trigonal BaZn3O4 (space group P-3)
functional: ML-r2SCAN+rVV10
compression modulus: 111 GPa

orthorhombic MnZnOs (space group Pnma), interstitial zinc (Zn(i)) diffusion, path: the easiest
functional: ML-r2SCAN on a learned potential's paths
Em: 0.4 eV

amorphous As17Se57Te26
functional: ML-r2SCAN+D3
remark: a learned potential made the glass
estimated E_gap (excl. tail states): 1.2 eV

monoclinic C3H4KN7O (space group P2_1), (100) face
functional: ML-r2SCAN+rVV10
surface energy: 0.2 J m-2

CuTe/β-Ga2O3(-201) contact
functional: ML-r2SCAN
energy per unit interface area: 1.2 J m-2

BaZn2Ge3Te3O18 (space group C2)
functional: ML-r2SCAN
electronic dielectric permittivity εel (r2SCAN meta-GGA): 3.5

monoclinic TlDy2Cl7 (space group P2_1/c)
functional: ML-r2SCAN+rVV10
formation energy per atom: -2.4 eV atom⁻¹

monoclinic Sn2RuTaO6 (space group C2/m)
functional: ML-r2SCAN
bare plasma frequency ωpl: 1.7 eV

YGa6/β-Ga2O3(-201) contact
functional: ML-r2SCAN
energy per unit interface area: -0.4 J m-2

monoclinic C4H4FCsN2O3 (space group P2_1/c), (10-2) face, from the bulk band edges
functional: ML-r2SCAN+rVV10
ionisation energy: 6.1 eV

amorphous SiO2/HfO2 with a mixed-oxide dipole layer (50% C, 50% Tl)
functional: ML-r2SCAN
remark: a learned potential made the glass; this method failed a lab check; the HfO2 is largely crystalline
ΔVT: -1.05 V

tetragonal Dy3Ir4Al (space group P4/mmm)
functional: ML-PBEsol
compression modulus: 164 GPa

β-Al1.25In0.5Ga0.25O3/β-(AlxGa1−x)2O3 (x = 0.375), coherently strained to (−201)-oriented β-AlIn0.25Ga0.75O3
functional: an ML model of a dielectric-dependent hybrid+SOC
remark: this method failed a lab check
conduction-band edge of β-Al0.75Ga1.25O3 above that of β-Al1.25In0.5Ga0.25O3: 0.0 eV

NaTaxNb1−xO3 (x = 0.25)/PbTiO3, coherently strained to (001)-oriented PrScO3
functional: an ML model of a dielectric-dependent hybrid+SOC
remark: this method failed a lab check
conduction-band edge of PbTiO3 above that of NaTa0.25Nb0.75O3: 0.1 eV

monoclinic Ag2HgGeTe2S2 (space group C2), barium in an interstitial position
functional: an ML model of the study of a defect (r2SCAN+rVV10, against HSE06's band edges)
remark: further charges may be stable
energy of formation of the defect with the Fermi energy at the gap centre, in the growth limit that favours it: 2.5 eV

triclinic C7H6N6O2 (space group P-1)
functional: ML-r2SCAN
average linear thermal expansivity at T = 300 K: 21 ppm/K